Estimates for ideal, clean interfaces

formula  theory  remark  W_sep [J/m2]
NbGe2(10-10) grown on ScNi2(110)  surrogate r2SCAN+rVV10  -  4.1
SrHg(110) grown on FeSe2(001)  surrogate r2SCAN+rVV10  this method failed a lab check: work of separation  1.7
Fm-3m Ir2P(100) on P6/mmm YCo5(10-10)  surrogate r2SCAN+rVV10  -  4.9
P63/mmc Ru(0001) on Cmcm BaZnOS(011)  surrogate r2SCAN+rVV10  this method failed a lab check: work of separation  1.4
ZnSnAs2(110) grown on NdOBr(001)  surrogate r2SCAN+rVV10  -  0.3
I4/m Nb5Se4(100) on Ibam Ba2ZnSb2(010)  surrogate r2SCAN+rVV10  this method failed a lab check: work of separation  0.3
HoHg(110) grown on Ag3AsSe3(11-20)  surrogate r2SCAN+rVV10  this method failed a lab check: work of separation  2
InTe(110) grown on NbGa3(101)  surrogate r2SCAN+rVV10  -  1.5
Sn(100) on LaGaO3(010) (orthorhombic perovskite structure)  surrogate r2SCAN+rVV10  this method failed a lab check: a work of adhesion's change between two substrates  1.4
Pmn21 Cu2HgSiSe4(010) on I4/m Ga2Te5(100)  surrogate r2SCAN+rVV10  -  0.3
Ti8C5(01-12) grown on TiAlN2(110) [rock salt (100)]  surrogate r2SCAN+rVV10  -  4.3
I41/amd Sn(110) on P63/mmc K3Bi(0001)  surrogate r2SCAN+rVV10  this method failed a lab check: work of separation  0.8
Ce(001) deposited on TiSi(001)  surrogate r2SCAN+rVV10  this method has passed no lab check, and failed one on pairs that react  2.7
YSi(111) grown on InSb(110)  surrogate r2SCAN+rVV10  this method failed a lab check: work of separation  1.1
TiS3(001) grown on CaWO4(112)  surrogate r2SCAN+rVV10  -  0.3
Pbam Y4C5(110) on P63/mmc Co(10-11)  surrogate r2SCAN+rVV10  -  3